# Learned estimates of DFT results for materials that may not exist (not simulated directly)

Task: estimate the ML-hybrid DFT (HSE06) result for cubic KBaHfNbO6 (space group F-43m) (remark: without LO-TO splitting).
Answer: highest zone-center phonon frequency 861 cm-1

Task: estimate the ML-r²SCAN+rVV10 result for monolayer MoS2 on In(101).
Answer: unrelaxed work of separation 0.46 J/m²

Q: What does ML-r²SCAN+rVV10 with HSE06 band edges give for the cubic ThRh3(100)/cubic SnF3(111) interface, lattice match 2 (remark: this method failed a lab check)?
A: The electron barrier is 1.15 eV.

Task: estimate the ML-DFT (r2SCAN) result for La3Hf7Pt2 (space group R-3m).
Answer: bulk modulus 86 GPa

Q: What does ML-DFT (r2SCAN) give for Pb and Hf on each other's sites in Pb2HfTiO6 (space group R3) (charge: 0)?
A: The energy to exchange two nearby atoms is 1.70 eV.

Q: What does ML-DFT (r2SCAN) give for the (0001) surface of Ag3In (space group R3)?
A: The surface energy is 0.80 J/m2.

Task: estimate the ML-DFT (r2SCAN) result for the (001) surface of RhIrSb (space group P4/nmm).
Answer: work function 4.48 eV

Q: What does ML-r²SCAN+rVV10 give for orthorhombic Ba3SiSe5 (space group Pnma)?
A: The mean electron effective mass is 0.99 m_e.

Task: estimate the ML-DFT (r2SCAN) result for crystalline V on amorphous HfSiO4 (remark: a learned potential made the glass; this method failed a lab check).
Answer: effective work function 4.06 eV

Q: What does ML-DFT (r2SCAN) give for cubic cobalt tin sulfide Co4SnS8 (space group F-43m)?
A: The formation energy is -0.48 eV/atom.

Q: What does ML-r²SCAN+rVV10 with HSE06 band edges give for InSe(0001) (P6_3/mmc) covered by hexagonal InN(11-20)?
A: The valence offset (film less substrate) is 0.20 eV.

Q: What does ML-DFT (r2SCAN) give for orthorhombic calcium lanthanum gallium oxide CaLaGaO4 (space group P2_12_12_1)?
A: The predicted band gap is 4.48 eV.

Q: What does ML-DFT (r2SCAN) give for amorphous Mo67Cu33 (remark: a learned potential made the glass; the modulus is about 15% above a fully relaxed glass's)?
A: The Young's modulus is 149 GPa.

Q: What does ML-DFT (r2SCAN) give for monoclinic Lu2OS2 (space group P2_1/c)?
A: The electronic permittivity is 5.80.

Task: estimate the ML-DFT (r2SCAN) result for a neutral vacancy on the Mg sublattice in tetragonal magnesium manganese iridium boride Mg2MnIr5B2 (space group P4/mbm) (Mg-rich).
Answer: formation energy 3.14 eV

Q: What does ML-r²SCAN+rVV10 give for InRhBr6 (space group C2)?
A: The hole mass is 2.19 m_e.